# Approximate values from a learned model for possibly hypothetical materials

ML-r2SCAN run on LaGdF6 (P42/m) finished: estimated band gap = 6.08 eV
ML-r2SCAN run on W3Ni on an amorphous HfO2 substrate, with 2 O/nm² at the interface (remark: a learned potential made the glass; this method failed a lab check) finished: effective work function = 4.16 eV
ML-DD-RSH-CAM run on Y12Si5S28 (P3), Si vacancy (remark: further charges may be stable) finished: transition level above valence band (0/-1) = 1.76 eV
ML-HSE06 run on AlGeF5 (Immm) finished: estimated band gap = 5.31 eV